All values below are estimates from a machine-learned model of what the named method would give, not calculations or measurements. Some random noise has been added.

System: the palladium-zinc pair (Pd_Be–Zn_Be) in bromellite (BeO); functional: surrogate hybrid DFT (HSE06); E_bind (positive means attraction) for neutral pair from neutral constituents: about 1.6 eV.
For Sn at a site normally held by Si in the interfacial region of TiSb/Si(100) (remark: an idealized interface), the segregation energy (dopant energy at the best interface site minus that inside the semiconductor) expected from surrogate DFT (r2SCAN) is about -0.54 eV.
We consider the (Sc_i + H_i) complex in zinc-blende Si0.5Ge0.5 (an ordered alloy), for which the surrogate hybrid DFT (HSE06) E_bind (positive = bound) for neutral pair from neutral constituents is about 1.92 eV.
The value we adopt for the surrogate hybrid DFT (HSE06) E_b (neutral pair from neutral constituents, positive = bound) of a vacancy of Ti next to Ga on Sr's site in tetragonal SrTiO3 (I4/mcm) is 5.74 eV.
With the surrogate hybrid DFT (HSE06) functional, the E_b (positive if bound) for neutral defects for a Cr–N defect pair (Cr_Ga–N_Sb) in zinc-blende GaSb works out to 0.8 eV.
